# Values estimated by a neural network for real and hypothetical materials (not simulated directly)

ML-r²SCAN+U and HSE06 gives CaMnGeO4 (space group Pnma, No. 62) an optical dielectric constant of 3.15.
ML-r²SCAN with HSE06 band edges predicts that a Hf atom occupying an Y lattice site in cubic KY3F10 (remark: further charges may be stable) has a (0/1-) acceptor level above the valence band of 8.40 eV.
ML-DFT (r2SCAN) gives a neutral Se vacancy in C12H16OSe2 (space group P-1, No. 2) (Se-rich) an E_f of 0.75 eV.
ML-r²SCAN+rVV10 predicts that HgHf6Te8 (space group P-3, No. 147) has a bulk elastic modulus of 56 GPa.
ML-r²SCAN+rVV10 gives amorphous Ge38Si15Te40Y7 (remark: a learned potential made the glass) a material density of 5.02 g/cm^3.
ML-r²SCAN+rVV10 with HSE06 band edges gives the interface between CuAu(101) and La2SiO5(100) (X1 oxyorthosilicate structure) a barrier height ΦBn of 3.19 eV.
ML-r²SCAN+U gives Mg7Fe22O40 (space group Cm, No. 8) (temp. 300 K) an isotopically pure lattice thermal conductivity of 11.7 W/(m·K).
ML-DFT (r2SCAN) predicts that the Bi/c-BN(001) interface has an interface energy E_int of 4.93 J m⁻².
ML-r²SCAN+rVV10 gives amorphous Si0.57Al0.28Bi0.15O1.785 (remark: a learned potential made the glass) a formation energy per atom of -2.81 eV/atom.
ML-hybrid DFT (HSE06) gives the (100) facet of red lead (Pb3O4) (from the bulk band edges) an E_vac − E_VBM of 5.55 eV.
ML-r²SCAN+U predicts that Rb2PbNiF6 (space group Fm-3m, No. 225) has a hole effective mass mp* of 1.45 m_e.
ML-DFT (PBEsol) gives Np3Te4 (space group I-43d, No. 220) a bulk elastic modulus of 61 GPa.